Estimates, from a fitted model

# ML-estimated lowest direct gap [electron volts]; ML-estimated enthalpy of formation [eV/atom]; ML-estimated Debye temperature [K]; ML-estimated volume per atom [Å³ per atom]; ML-estimated bulk modulus B [GPa]
P-42m ZnIn₂O₄ 3.22 -1.9 416 12.64 162
EuPO3 2.92 -3.0 355 14.89 72
K₂Zn₃GeP₄ 1.50 -0.46 324 22.0 44.7
K0.99Na0.01FeS2O8 2.76 -1.8 391 13.63 35.6
Y2Se3 2.12 -2.1 246 27.8 55
Ga₁.₁Fe₀.₉O₃ 2.94 -2.0 580 10.29 209
Pnma SnS₀.₆Se₀.₄ 1.14 -0.50 206 25.3 36.6
Ga5AgSe8 1.97 -0.68 230 24.5 43.0
SN₂ 4.34 0.67 209 16.83 8.9
Ca2RhNbO6 2.28 -2.7 522 11.63 171
Cs₂AgBiBr₂.₂₃I₃.₇₇ 2.18 -1.1 123 40.6 20.1
Al₂Re₃As₉ 0.76 -0.25 375 17.74 133
CaTb₂O₄ 5.30 -3.7 408 14.15 119
Pnma S0.78SnSe0.22 1.17 -0.51 213 24.9 36.4
KBaGeSbS₅ 2.96 -1.1 208 27.3 24.0
Sr₂Te₅Bi₂ 0.68 -0.9 174 34.8 34.5
VRb₃O₄ 5.04 -2.3 224 20.2 32.4
CrLiSe₂ 1.38 -1.0 286 18.20 52
In3P3Pt 1.32 -0.45 276 21.8 88
Al₆Zn₃B₄O₁₈ 7.10 -2.9 737 9.12 190
P4mm Pb0.71Sr0.29Ti0.995Mn0.005O3 3.34 -2.8 365 12.54 96
Pmn21 ZnAg2GeSe4 1.61 -0.38 200 24.5 52
H₈C₁₁N₇ 4.28 0.22 242 10.86 7.5
K₂AgBi(IBr₂)₂ 2.52 -1.1 133 36.0 20.4
Zn₀.₉₁Cr₀.₀₉WO₄ 3.61 -2.1 379 11.23 156
Tl₂As₂SeO₃ 2.12 -0.9 162 21.1 22.8
CoGa₂S₄ 1.75 -0.8 286 19.88 43.4
La₅B₂N₇ 2.26 -1.5 384 14.98 121
Hf0.3Ta0.5C0.7O1.5 2.87 -2.3 401 12.79 160
Ta₀.₃As₀.₇C₀.₉₃ 1.70 0.14 367 14.78 85
H₂SeC₂ 2.64 0.17 195 13.84 9.3
TbSBr 3.70 -2.3 195 28.3 29.9